| compound | functional | remark | separation work [J m⁻²] |
|---|---|---|---|
| hexagonal Pt2Si3 (10-10)/palmierite-type Ba3P2O8 (0001) | ML-r2SCAN+rVV10 | this method failed a lab check | 0.4 |